The numbers that follow are not calculations or measurements: all are machine-learned estimates of what the specified method would give. Some random noise has been added.

Question: For the V_Te–Mg_Cd center in zinc-blende cadmium telluride, what is the E_bind (isolated defects minus complex) for neutral pair from neutral constituents in ML-predicted HSE06? Answer: 0.4 eV.
For reference, the ML-predicted HSE06 binding energy (positive if they attract) (between neutral defects) for the manganese interstitial next to a bismuth atom occupying an oxygen lattice site in ferroelectric orthorhombic HfO₂ is 3.1 eV.
The short answer is that the ML-predicted r2SCAN separation energy per unit area (after relaxation, impurity kept on the side that minimizes the energy) for Pt (001) bonded to TeO2 (101) (paratellurite structure) with phosphorus at a coverage of 1/3 ML in between (remark: not checked against measurements) is 0.3 J/m2.
Within ML-predicted HSE06, the binding energy (positive if they attract) (between neutral defects) for As on Si's site next to interstitial Zr in diamond cubic Si (Fd-3m) comes to 0.4 eV.
Note that the ML-predicted r2SCAN+rVV10 work of separation (relaxed, with the impurity staying on whichever surface gives the lower energy) for C-terminated W2C (110) (ζ-Fe2N structure) coated with W (110), with a sheet density of 8.8e14 boron atoms per cm² at the boundary (remark: this method has passed no lab check, and failed one on pairs that react) is about 3.9 J/m2.
